Surrogate-model predictions

ML-predicted r2SCAN+rVV10 gives Cu2HgSiSe4 (010) [Pmn21] on GdNbO4 (22-1) [C2/c] a work of separation per unit area of 0.7 J/m^2.